# Values estimated by a neural network for materials that may not exist

ML-r2SCAN+rVV10 predicts that amorphous Hf–Mg–O (23.7 at.% Hf, 14.5 at.% Mg and 61.8 at.% O) (remark: a learned potential made the glass) has a material density of 7.7 g/cc.

ML-DFT (r2SCAN) gives CsF₆IrTl (P3̄1c, no. 163) an E_form of -2.1 eV atom⁻¹.

ML-DFT (r2SCAN) gives the (211) surface of Th3Mn2 (P4/mbm) a work function φ of 3.3 eV.

ML-r2SCAN+rVV10 predicts that amorphous Al–Hf–Sr–O (29.2 at.% Al, 7.4 at.% Hf, 2.3 at.% Sr and 61 at.% O) (remark: a learned potential made the glass) has a material density of 4.7 g/cc.

ML-DFT (r2SCAN) predicts that amorphous Mg52Se41Ti7 oxynitride with 31% N (remark: a learned potential made the glass) has an estimated band gap including tail states of 2.4 eV.

ML-hybrid DFT (HSE06) predicts that amorphous Mn29Al26Ti25Si20 oxide (remark: a learned potential made the glass) has an estimated band gap including tail states of 4.1 eV.

ML-DFT (r2SCAN) predicts that Au₂HfMgSb₂ (I4̄2d, no. 122) has a shear modulus μ of 36 GPa.

ML-DFT (r2SCAN) predicts that CaCu₅Mg₇ (Imm2, no. 44) has a plasma frequency ωp of 5.1 eV.

ML-DFT (r2SCAN) gives crystalline MoZrC₂ on amorphous alumina (remark: a learned potential made the glass; this method failed a lab check) an EWF of 4.0 eV.

ML-DFT-PBEsol predicts that the Cd₂O₄Ti(100) surface (Fmm2, no. 42) has an ionization potential of 6.0 eV.

ML-DFT (r2SCAN) predicts that the a-SiO₂/a-HfO₂ interface with Sn–Zr oxide interlayer (cation ratio 50:50) (remark: a learned potential made the glass; this method failed a lab check; the HfO2 is largely crystalline) has a gate threshold voltage shift of -0.10 V.

ML-r2SCAN with HSE06 band edges predicts that a Hf₃Rh₅/AlGaN₂(0001) Schottky junction (remark: this method failed a lab check) has a φBn of 1.7 eV.

ML-r2SCAN+rVV10 predicts that single-layer zirconium trisulfide/palladium(100) has an unrelaxed interfacial cleavage energy of 2.3 J/m^2.

ML-r2SCAN with hybrid band edges predicts that an amorphous ZnO₁.₂₉Si₀.₁₄/Si₃Ge stack (remark: a learned potential made the glass; this method failed a lab check) has an electron injection barrier of -0.3 eV.

ML-r2SCAN with HSE06 band edges gives the point defect v_{Gd} in Gd₄O₁₂Ti₃ (Pc, no. 7) (Δμ at the growth limit of lowest defect ΔHf) (remark: further charges may be stable) a formation energy with the Fermi level at midgap of 1.8 eV.

ML-DFT (r2SCAN) predicts that the a-SiO₂/a-HfO₂ interface with Ga–Y oxide interlayer (cation ratio 75:25) (remark: a learned potential made the glass; this method failed a lab check; the HfO2 is largely crystalline) has a gate threshold voltage shift of -0.03 V.

ML-DFT (r2SCAN) gives Am₂MnY₃ (Immm, no. 71) an estimated band gap of 0.0 eV.

ML-DFT (r2SCAN) gives Fe₂InSb₂Ta (Pm, no. 6) an E_form of 0.0 eV atom⁻¹.

ML-DFT (r2SCAN) gives the dilute limit of Al doping in body-centered tetragonal In an E_sol relative to the pure solute element of 0.6 eV.

ML-DFT (r2SCAN) gives amorphous P–Hf–O (23.8 at.% P, 5.6 at.% Hf and 70.6 at.% O) (remark: a learned potential made the glass) a static dielectric constant of 6.0.

ML-r2SCAN+rVV10 predicts that Al(111) on PtCoO2(01−12) (delafossite structure) (remark: this method failed a lab check) has a separation work of 2.8 J/m^2.

ML-r2SCAN with HSE06 band edges predicts that the point defect Gd_{Be} in Be₃Se₂Te (Cc, no. 9) (Δμ at the growth limit of lowest defect ΔHf) (remark: further charges may be stable) has a formation energy with the Fermi level at midgap of 2.2 eV.

ML-r2SCAN+rVV10 with HSE06 band edges predicts that Pb(111) on ZnGa2O4(001) (spinel structure) has a φBn of 0.7 eV.

ML-r2SCAN with HSE06 band edges predicts that an iron/zinc oxide (101̄0) Schottky junction (remark: this method failed a lab check) has a φBn of 0.0 eV.

an ML model of a dielectric-dependent hybrid + spin-orbit coupling predicts that the SrSn₀.₂₅Ti₀.₇₅O₃/Ba₀.₅Sr₀.₅Sn₀.₂₅Ti₀.₇₅O₃ interface, coherently strained to (001)-oriented BaHf₀.₂₅Ti₀.₇₅O₃ (remark: this method failed a lab check) has a conduction band offset Ec(Ba₀.₅Sr₀.₅Sn₀.₂₅Ti₀.₇₅O₃) − Ec(SrSn₀.₂₅Ti₀.₇₅O₃) of -0.1 eV.

ML-DFT (r2SCAN) predicts that a neutral Ag vacancy in Ag2IrO3 (P212121) (Ag-rich) has a formation enthalpy of 0.6 eV.

ML-hybrid DFT (HSE06) gives Li₆PuTe₆U (P1̄, no. 2) an estimated band gap of 1.3 eV.

ML-r2SCAN+rVV10 gives amorphous Hf58Al24Ni15Si3 oxide (remark: a learned potential made the glass) a Young's modulus of 146 GPa.

ML-hybrid DFT (HSE06) predicts that GaIn₇O₂₄Y₈ (Pnma, no. 62) has an electronic contribution to the dielectric constant of 4.0.

an ML model of the study of adsorption in HSE06 (starting from r2SCAN's structures) predicts that the (100) surface of La3ZnGe (P-1) has a chlorine adsorption energy calculated with the HSE06 hybrid functional of -3.0 eV.

ML-DFT (r2SCAN) predicts that Co₃Pd₃SbSi (I4/mmm, no. 139) has a shear modulus μ of 56 GPa.

ML-r2SCAN+U gives LiMnAs2O7 (P1) an effective mass of electrons of 2.5 mₑ.